crystal & space group & theory & remark & result \\
\hline
Sr$_{3}$Ca$_{7}$Tm$_{5}$Si$_{4}$Ge$_{10}$ & P6$_{3}$/mmc & ML-r²SCAN & - & shear modulus 44.6 GPa \\
a-B$_{18}$Si$_{11.4}$Ca$_{7.5}$Al$_{2.4}$O$_{60.8}$ & - & ML-r2SCAN+rVV10 & a learned potential made the glass & E 55 GPa \\